* Mg2Ga2O5 (P2/m): ML-r²SCAN ε(0) 10
* LiFeGe (P21/m): ML-GGA-PBEsol estimated energy band gap 0.0 eV
* Sm2OTe2 (P21/c): ML-r²SCAN optical permittivity ε_opt 8.0
* BeCd3Se4 (P-43m), Se interstitial (Se_i), in the growth environment that most promotes this defect: ML-r2SCAN+rVV10 with HSE06 band edges (remark: further charges may be stable) ΔHf (EF = E_VBM + Eg/2) 1.5 eV
* AgGaGeS4 (AGGS) (I-4), Sb atom occupying a S lattice site (Sb_S): ML-r2SCAN with HSE06 band edges (remark: further charges may be stable) (0/-1) charge transition level above the VBM 1.7 eV
* RbLiSO4 (P21/c): ML-r²SCAN (remark: without LO-TO splitting) maximum zone-center phonon frequency (no LO-TO splitting) 1204 cm^-1
* MgTe (10-10) [P63mc] with a Rb3AuO (110) [Pm-3m] overlayer, fit 2: ML-r2SCAN+rVV10 (remark: this method failed a lab check) W_sep 0.3 J/m²
* a-GeTeSeS (atomic ratio Ge:Te:Se:S = 46:7:7:40): ML-r2SCAN+rVV10 (remark: a learned potential made the glass) dens. 3.9 g/cm^3
* amorphous Fe56Si44 oxynitride with 50% N: ML-r2SCAN+rVV10 (remark: a learned potential made the glass) dens. 4.0 g/cm^3
* Ba2HgS3 (Pnma): ML-r2SCAN+rVV10 formation enthalpy -1.8 eV/atom
* amorphous As37Te63: an ML model of a learned potential dens. 5.5 g/cm^3
* ML WSe2 supported on NiSi2 (110): ML-r2SCAN+rVV10 unrelaxed separation energy per unit area 0.4 J/m²
* Ba2HfS4 (001) [I4/mmm] contacted by FeNi3 (111) [Pm-3m]: ML-r2SCAN+rVV10 with HSE06 band edges (remark: this method failed a lab check) n-type SBH -0.7 eV
* Sc2AuSe (Cmcm), (010) face: an ML model of the study of adsorption in HSE06 (starting from r2SCAN's structures) O adsorption energy (HSE06) -0.4 eV
* ML GaTe supported on Pd (111): ML-r2SCAN+rVV10 with HSE06 band edges (remark: this method failed a lab check) n-type SBH 1.0 eV
* GaAs (001) covered by TiS: ML-r²SCAN interface energy per unit area 0.8 J/m²